Estimates for ideal, clean interfaces

When a LaSn<sub>3</sub>(100) (Pm-3m)/ZnGa<sub>2</sub>S<sub>4</sub>(100) (I-4) stack is calculated with surrogate r2SCAN+rVV10 (remark: this method failed a lab check: work of separation), the work of separation (WoS) is 1.09 J/m². When a La(111) (Fm-3m)/CaCO<sub>3</sub>(0001) (R-3c) stack is calculated with surrogate r2SCAN+rVV10 (remark: this method failed a lab check: work of separation), the work of separation (WoS) is 0.89 J/m². We ran surrogate r2SCAN+rVV10 on P63/mmc Dy(10-10) on I4/mmm Ba2HfS4(001) (remark: this method failed a lab check: work of separation) and found that its work of separation (WoS) is 1.15 J/m². When a Ti<sub>3</sub>AlC(111) (Pm-3m)/Ag(111) (Fm-3m) stack is calculated with surrogate r2SCAN+rVV10, the work of separation (WoS) is 3.08 J/m². We ran surrogate r2SCAN+rVV10 on Fm-3m Pd(100) on P4/nmm PrOCl(001) (remark: this method failed a lab check: work of separation) and found that its work of separation (WoS) is 0.75 J/m². When a ThN(100) (Fm-3m)/CuS<sub>2</sub>(100) (Pa-3) stack is calculated with surrogate r2SCAN+rVV10, the work of separation (WoS) is 2.93 J/m². When a Rh(110) (Fm-3m)/Zr<sub>3</sub>Si(100) (P4<sub>2</sub>/n) stack is calculated with surrogate r2SCAN+rVV10, the work of separation (WoS) is 5.79 J/m². We ran surrogate r2SCAN+rVV10 on the Pd(001)/LaPO<sub>4</sub>(001) interface (remark: this method failed a lab check: a work of adhesion's change between two substrates) and found that its interfacial cleavage energy is 0.94 J/m².